ML estimates for materials that may not exist:

Within an ML model of a dielectric-dependent hybrid + SOC, PbTi0.25Ge0.75O3/La0.5Bi0.5Al0.5Ga0.5O3 on SrTiO3(001) (remark: this method failed a lab check) is found to have an electron barrier from the first layer into the second of 0.95 eV.